Estimates, from a fitted model

# ML-estimated forbidden gap [eV]; ML-estimated mean atomic volume [Å³]; ML-estimated coefficient of linear thermal expansion [×10⁻⁶ K⁻¹]; ML-estimated highest phonon frequency ω_max [cm⁻¹]; ML-estimated Debye temperature [kelvins]
P₂S₃: 3.11 23.1 25.5 557 226
In₀.₅₇Ga₀.₅As₀.₅P₀.₄₃: 1.32 24.1 6.3 350 301
AgSn₀.₃₁Sb₀.₆₉Se₂: 0.76 24.4 20.2 195 180
Sc₄Fe₃Sb₃P₆Se₂₄: 0.97 24.8 12.5 451 202
K₀.₉₂Ag₀.₀₈CaP₃O₉: 5.67 14.57 14.4 1235 415
Sn₀.₉₅In₀.₀₄Ga₀.₀₁₆Al₀.₀₂₄Te: 0.33 31.8 18.3 99.8 188
F₂: 6.13 15.15 44.1 1108 157
NaIn₀.₉₅Sn₀.₀₅Te₂O₆: 4.05 14.79 17.7 752 286
Cs₄Cu₃Te₁₇Pb₉: 0.32 35.2 22.6 169 133
Sm₂O₂.₇₅S₀.₂₅: 4.35 16.07 10.0 550 386
CuGa₀.₁₈Cr₀.₈₂O₂: 3.01 10.90 6.6 718 455
Cs₄Sn₂.₉₅Cu₀.₀₅PbI₁₂: 1.29 46.0 30.4 115 115
Mg₀.₉Zn₀.₁As: 1.41 21.6 13.6 316 311
CsSbI₄: 1.97 46.0 36.2 162 103
CoTaO₄: 2.15 10.87 5.2 883 496
TlSmSe₂: 1.48 29.5 15.2 155 179
N₃Te₀.₁Se₀.₉S₄Cl₅: 2.59 23.4 31.8 1112 170
Ba2TmNbO6: 3.79 14.80 7.7 802 445
ZrCd₃Se₂Cl₆: 2.90 25.9 19.6 300 182
GdMoO₄I (#12): 2.29 18.88 12.1 871 247
Mg0.2Mn0.8GeN2: 2.80 12.09 5.0 816 546
Ag₃LiTe₄Ti (#215): 1.36 28.4 13.8 318 146
K₀.₄Na₁.₆Te (#225): 2.41 33.6 31.0 160 197
Ir₀.₇Pt₀.₃Si₃As₃: 1.17 18.44 6.8 465 388